Read every value below as a machine-learned estimate of what the stated method would give, not as a calculation or measurement. Some random noise has been added.

For diamond-cubic Ge (Fd-3m) containing the Au_i defect attached to a dopant-vacancy complex of composition B2V, we find the estimated HSE06 interstitial binding energy (relative to the existing neutral cluster and a distant neutral interstitial, positive if bound) to be 4.7 eV.
[estimated r²SCAN+rVV10] The relaxed adhesion energy (work per area to split the interface, minimized over which surface keeps the impurity) for Re(0001) on monoclinic tungsten trioxide-type WO$_{3}$(010) with B at a dose of 1.4e15 cm^-2 where the two meet (remark: this method failed a lab check: a work of adhesion's change between two substrates) is 0.75 J m⁻².
For the neutral-pair binding energy for the nearest-neighbour configuration of one Br atom in place of a host S atom and the O-on-S substitution in ML MoS$_{2}$, the estimated HSE06 value is 0.8 eV.
The table lists the estimated HSE06 pairing energy for neutral defects (> 0 is attractive) for a defect pair of germanium-site antimony and silicon-site tin in zinc-blende SiGe (atomically ordered alloy) as 0.80 eV.
Based on estimated r²SCAN, the segregation energy (final minus initial energy as the dopant leaves the semiconductor interior for the best interface site) for a substitutional Ga atom at the buried interface of ScB$_{2}$-covered Si(001) (remark: an idealized interface) is estimated at about -1.4 eV.
For a system consisting of Ir(001) in contact with TiO2-terminated cubic perovskite-type BaTiO$_{3}$(001) across an interface containing 7.9e14 H atoms per square centimetre (remark: not checked against measurements), the estimated r²SCAN interfacial work of separation is about 0.3 J m⁻².
At the estimated HSE06 level, the binding energy (positive if they attract) (between neutral defects) for the (W_i + In_Si) complex in zinc-blende SiGe (an ordered alloy) is 1.54 eV.
Turning to the dopant-decorated vacancy Bi3NV in Si, the estimated HSE06 total binding energy (neutral cluster relative to all its separate neutral parts, positive if bound) amounts to 8.03 eV.
The estimated r²SCAN value of the work of separation (relaxed separated slabs minus the joined interface, per unit area, with the impurity on its preferred side) for a layer of Nb(110) on a substrate of rutile-type SnO$_{2}$(100) with 4.4e14 F atoms per square centimetre sandwiched between them (remark: not checked against measurements) is about 3.1 J m⁻².
Method: estimated r²SCAN+rVV10; property: relaxed interfacial work of separation; structure: Hf-terminated aluminium diboride-type HfB$_{2}$(0001) coated with W(110), with 4.7e14 O atoms per square centimetre at the boundary (remark: this method has passed no lab check, and failed one on pairs that react); value: about 3.21 J m⁻².
In this work, the relaxed separation work (lower of the values for leaving the impurity on the film or on the substrate) for Pt(001) bonded to orthorhombic perovskite-type NaTaO$_{3}$(120) with Si impurities at 7.5e14 cm⁻² in between (remark: not checked against measurements) at the estimated r²SCAN level is 1.1 J m⁻².
